Estimated by a model fitted to DFT

## m-hafnium oxide, Ag_Hf–Fe_i
estimated HSE06 hybrid DFT results
remark: shallow levels aren't counted
transition level below conduction band (+2/+1): 4.73 eV